Q: What does ML-DFT (r2SCAN) give for Co4Mn2NbTi (P4/mmm)?
A: The imaginary part of the interband dielectric function at 2 eV is 23.0.

Task: estimate the ML-DFT (r2SCAN) result for PdCuGa4 (Fddd).
Answer: imaginary part of the interband dielectric function at 2 eV 18.3